Machine-learning estimates, not calculations

ML-predicted r²SCAN+rVV10 run on V3Si(110)/TiW(110) [bcc (110)] finished: work of separation = 5.16 J m⁻²
ML-predicted r²SCAN+rVV10 run on Pm-3m VIr3(111) on Immm Nb3B4(001) finished: work of separation = 5.03 J m⁻²
ML-predicted r²SCAN+rVV10 run on Re(0001)/La4Ti3O12(0001) (remark: this method failed a lab check: work of separation) finished: work of separation = 1.61 J m⁻²
ML-predicted r²SCAN+rVV10 run on InF3(10-14)/ScTaO4(110) finished: work of separation = 2.32 J m⁻²